Surrogate-model predictions:

Formula, Theory, Remark, Density [g/cm3]
a-Cu50B31H19, ML-DFT (r2SCAN), a learned potential made the glass, 6.57
a-SiO2-ZnO-P2O5 (molar ratio 74.2:18.3:7.5), ML-r2SCAN+rVV10, a learned potential made the glass, 2.56
a-SiO2-ZrO2-SrO-Al2O3 (molar ratio 64:22.3:12.2:1.5), ML-r2SCAN+rVV10, a learned potential made the glass, 3.21
amorphous Ba55Ti45 oxynitride with 50% N, ML-r2SCAN+rVV10, a learned potential made the glass, 4.84